Estimates, from a fitted model

# ML-estimated bandgap [electron volts]; ML-estimated Debye temperature [kelvin]; ML-estimated heat conductivity [W m⁻¹ K⁻¹]
RbSc(SO3)2: 5.5 325 2.0
Ama2 LiScSiS4: 2.9 359 2.0
P3221 Na2AsN5O15: 4.1 278 1.6
RbGdS1.5Se0.5: 3.5 241 1.8
NdTmS2.85Te0.15: 2.0 271 1.2
BiI0.3Cl0.7O: 2.2 178 0.9
SrCu0.95Ag0.05SeF: 2.7 282 1.4
C0.96S0.04: 2.0 894 90
MgTe4Ga2: 1.8 194 2.1
HgSI: 2.3 119 0.53
NaZnH3 (sodium zinc hydride): 4.5 361 2.2
CuGa0.64In0.36S2 (copper gallium indium sulfide): 2.0 315 3.3
Cs(SiSe2)2: 2.7 146 0.9
Cd0.79Mg0.21Se (cadmium magnesium selenide): 2.2 189 3.0
SnCl4 (tin chloride): 4.6 135 1.3
Ni0.06Cu1.94Cl2O: 1.9 225 1.9